# Machine-learning estimates for known or invented materials (not calculations)

Calculations on tetragonal SnGeGa2 (No. 123) with ML-DFT-r2SCAN yield a predicted Eg of 0.00 eV.
Calculations on Mg3ZrW2Al2 (Pm) with ML-r²SCAN, quasi-harmonic to first order yield a r2SCAN-calculated average linear thermal expansivity at room temperature of 10.5 ×10⁻⁶ K⁻¹.
With ML-r²SCAN+rVV10, we obtain for a-Ta2O5–Nb2O5–WO3 (63.6 mol% Ta2O5, 18.2 mol% Nb2O5, 18.2 mol% WO3) (remark: a learned potential made the glass) a density ρ of 6.51 g/cm³.
Calculations on monoclinic Ba8PtSi2O14 (No. 12) with ML-DFT-r2SCAN yield a low-frequency dielectric constant of 18.1.
Calculations on a dilute Pt solute in Sc (P6/mmm) with ML-DFT-r2SCAN yield a solution energy relative to the elemental solute of -2.21 eV.
Calculations on Li_Sr in cubic Sr(AsO3)2 (No. 205) with ML-r²SCAN with HSE06 band edges (remark: further charges may be stable) yield a (0/-) thermodynamic transition level above the valence band edge of 1.53 eV.
With ML-DFT-r2SCAN, we obtain for neutral V_O in monoclinic Ca2FeGaO6 (No. 14) (μ_O at the O-rich limit) a formation energy of 1.68 eV.
With ML-DFT-r2SCAN, we obtain for ScPd/InGaAs2 (001) a specific interface energy γi of -0.07 J/m².